crystal & space group & method & resistivity–mean free path product along the worst axis [×10⁻¹⁶ Ω m²] \\
\hline
Pd4Hf3P3 & #62 & ML-r²SCAN & 50.2 \\
W6VTi3 & #148 & ML-r²SCAN & 11.5 \\
Nb6CuBi & Cmmm & ML-r²SCAN & 19.4 \\
Pt8PdCa3 & #160 & ML-r²SCAN & 16.5 \\